Task: estimate the ML model of a learned potential result for glassy (SiO2)0.387(La2O3)0.174(TiO2)0.323(Y2O3)0.116.
Answer: density ρ 4.6 g cm⁻³

Q: What does ML-DFT-r2SCAN give for the neutral Sr vacancy (V_Sr) in SrPd2Si4 [Fddd, no. 70] (Sr-rich regime)?
A: The formation energy is 3.3 eV.